A fitted model's guesses for materials that may not exist

BiCdO2I (C2) by ML-r2SCAN+D4 → E_f -1.15 eV/atom
La2Y2Si3Ir2N (Pnma) by ML-r²SCAN → E_f -1.17 eV/atom
Cd2Ge2Bi3Pt4Se (Pnma) by ML-r²SCAN → E_f -0.35 eV/atom
La5Ag3 (P2/m) by ML-r²SCAN → E_f -0.16 eV/atom
CoGaTe4 (C2/m) by ML-r2SCAN+rVV10 → E_f -0.16 eV/atom
Zn5CN2 (P1) by ML-r2SCAN+rVV10 → E_f -0.05 eV/atom
C22H14BrN3 (Cc) by ML-r2SCAN+rVV10 → E_f 0.08 eV/atom
Ca2SiO4 (C2/m) by ML-r2SCANh → E_f -3.25 eV/atom
KNiThSe3 (Cmcm) by ML-r2SCAN+rVV10 → E_f -1.46 eV/atom
Na5AuSb2 (R-3m) by ML-r2SCAN+rVV10 → E_f -0.52 eV/atom
Tc4NiZn (P4/mmm) by ML-r²SCAN → E_f -0.02 eV/atom
Ag4Br3Cl13 (Cmc21) by ML-r2SCAN+rVV10 → E_f -0.40 eV/atom
CsPd3N6 (Cm) by ML-r2SCAN+rVV10 → E_f 0.08 eV/atom
Ag2BaHfTe4 (I-42m) by ML-HSEsol → E_f -0.86 eV/atom
Zr4AuC2S (P-6m2) by ML-r²SCAN → E_f -1.14 eV/atom
BeF2 (I-42d) by ML-r²SCAN → E_f -3.46 eV/atom